| Formula | Functional | Remark | Unrelaxed work of separation [J/m²] |
|---|---|---|---|
| largely disordered Zr3Os/HfO2 interface | ML-r²SCAN | a learned potential made the glass | 3.88 |
| largely disordered Mg3Hf on amorphous Al2O3 | ML-r²SCAN | a learned potential made the glass | 2.69 |
| Mo3Tl on amorphous Al2O3 | ML-r²SCAN | a learned potential made the glass | 0.73 |
| In3Hf/SiO2 interface | ML-r²SCAN | a learned potential made the glass | 0.14 |
| Y3Si on amorphous Al2O3 | ML-r²SCAN | a learned potential made the glass | 3.62 |
| crystalline W3TiC4/Al2O3 interface, interfacial oxygen 4.5 nm⁻² | ML-r²SCAN | a learned potential made the glass | 2.24 |
| InRu/HfO2 interface | ML-r²SCAN | a learned potential made the glass | 0.51 |
| La3Nb/Al2O3 interface | ML-r²SCAN | a learned potential made the glass | 3.13 |